Estimates for ideal, clean interfaces

ML-estimated r²SCAN+rVV10 run on R-3 BiI₃(0001)/P-3m1 SnS₂(0001) finished: work of separation = 0.19 J m⁻²
ML-estimated r²SCAN+rVV10 run on Pm-3m ZrRh₃(100)/I4/mmm Sr₄As₂O(001) (remark: this method failed a lab check: work of separation) finished: work of separation = 1.71 J m⁻²